## glassy TiO2-GeO2-Ta2O5 (38.4 mol% GeO2 and 16.3 mol% Ta2O5, balance TiO2)
ML-r2SCAN+rVV10 results
remark: a learned potential made the glass
formation energy E_f: -2.69 eV per atom

## glassy Al2O3-CaO (45 mol% CaO, balance Al2O3)
ML-r2SCAN+rVV10 results
remark: a learned potential made the glass
formation energy E_f: -3.28 eV per atom

## amorphous Cu63Al37 oxynitride with 16% N
ML-r2SCAN+rVV10 results
remark: a learned potential made the glass
formation energy E_f: -1.80 eV per atom

## amorphous Fe49B28Te23
ML-r2SCAN results
remark: a learned potential made the glass
formation energy E_f: 0.12 eV per atom

## amorphous C60Si40 at 2.153 g/cm³
ML-r2SCAN+rVV10 results
remark: a learned potential made the glass
formation energy E_f: 0.50 eV per atom

## glassy Nb33Te33Al28In6
ML-r2SCAN+rVV10 results
remark: a learned potential made the glass
formation energy E_f: -0.24 eV per atom

## amorphous Ge61Sb15Te24
ML-r2SCAN+rVV10 results
remark: a learned potential made the glass
formation energy E_f: 0.13 eV per atom

## glassy La0.76Sr0.19Al0.05O0.89N0.35
ML-r2SCAN+rVV10 results
remark: a learned potential made the glass
formation energy E_f: -2.81 eV per atom

## glassy B2O3/GeO2-doped SiO2 (13 mol% B2O3 and 7.9 mol% GeO2)
ML-r2SCAN+rVV10 results
remark: a learned potential made the glass
formation energy E_f: -2.79 eV per atom

## glassy Sc2O3-SiO2 (38.9 mol% Sc2O3, balance SiO2)
ML-r2SCAN+rVV10 results
remark: a learned potential made the glass
formation energy E_f: -3.40 eV per atom

## amorphous Hf71Al22Sc7 oxynitride with 29% N
ML-r2SCAN+rVV10 results
remark: a learned potential made the glass
formation energy E_f: -3.02 eV per atom

## glassy Si0.76Zr0.24O1.61N0.26
ML-r2SCAN+rVV10 results
remark: a learned potential made the glass
formation energy E_f: -2.79 eV per atom

## glassy In2O3-WO3-Al2O3-GeO2 (26.2 mol% In2O3, 15.6 mol% Al2O3 and 5.7 mol% GeO2, balance WO3)
ML-r2SCAN+rVV10 results
remark: a learned potential made the glass
formation energy E_f: -2.27 eV per atom

## glassy In2O3-SnO2-ZrO2 (37 mol% SnO2 and 14.8 mol% ZrO2, balance In2O3)
ML-r2SCAN+rVV10 results
remark: a learned potential made the glass
formation energy E_f: -1.98 eV per atom

## glassy Si0.67Al0.25Y0.08O0.56N0.85
ML-r2SCAN+rVV10 results
remark: a learned potential made the glass
formation energy E_f: -1.91 eV per atom

## glassy Te38Se24Ge22Sb16
ML-r2SCAN+rVV10 results
remark: a learned potential made the glass
formation energy E_f: -0.05 eV per atom

## amorphous Zr44Y37Hf19 oxide
ML-r2SCAN+rVV10 results
remark: a learned potential made the glass
formation energy E_f: -3.77 eV per atom

## glassy Si0.81Hf0.19O2
ML-r2SCAN+rVV10 results
remark: a learned potential made the glass
formation energy E_f: -3.08 eV per atom

## glassy Si0.65Ba0.35O0.51N0.76
ML-r2SCAN+rVV10 results
remark: a learned potential made the glass
formation energy E_f: -1.96 eV per atom

## amorphous B56Si44 oxynitride with 93% N
ML-r2SCAN+rVV10 results
remark: a learned potential made the glass
formation energy E_f: -1.14 eV per atom

## glassy Ti0.56Zr0.28Al0.16O1.02N0.6
ML-r2SCAN+rVV10 results
remark: a learned potential made the glass
formation energy E_f: -2.69 eV per atom

## glassy In2O3-B2O3-SiO2 (28.1 mol% In2O3 and 28.1 mol% B2O3, balance SiO2)
ML-r2SCAN+rVV10 results
remark: a learned potential made the glass
formation energy E_f: -2.39 eV per atom

## glassy Si0.69Y0.31O0.98N0.58
ML-r2SCAN+rVV10 results
remark: a learned potential made the glass
formation energy E_f: -2.50 eV per atom

## glassy As52Se30Te18
ML-r2SCAN+rVV10 results
remark: a learned potential made the glass
formation energy E_f: 0.05 eV per atom

## glassy Ta71N29 (2.474 g/cm3)
ML-r2SCAN+rVV10 results
remark: a learned potential made the glass
formation energy E_f: -0.47 eV per atom

## melt-quenched amorphous Mo46Al21Co17Ti16
ML-r2SCAN results
remark: a learned potential made the glass
formation energy E_f: 0.02 eV per atom

## glassy SiO2/Ga2O3/In2O3-doped ZnO (9.2 mol% SiO2, 8.1 mol% Ga2O3 and 7.5 mol% In2O3)
ML-r2SCAN+rVV10 results
remark: a learned potential made the glass
formation energy E_f: -1.81 eV per atom

## melt-quenched amorphous Cu65Nb35
ML-r2SCAN results
remark: a learned potential made the glass
formation energy E_f: 0.14 eV per atom

## amorphous Ti81Co10Hf9 oxide
ML-r2SCAN+rVV10 results
remark: a learned potential made the glass
formation energy E_f: -3.23 eV per atom

## glassy SiO2-B2O3-BaO (18.3 mol% B2O3 and 9.5 mol% BaO, balance SiO2)
ML-r2SCAN+rVV10 results
remark: a learned potential made the glass
formation energy E_f: -2.88 eV per atom

## amorphous Mo67Al33 oxynitride with 39% N
ML-r2SCAN+rVV10 results
remark: a learned potential made the glass
formation energy E_f: -1.92 eV per atom

## melt-quenched amorphous Mo61Nb15Ti12Al12
ML-r2SCAN results
remark: a learned potential made the glass
formation energy E_f: 0.13 eV per atom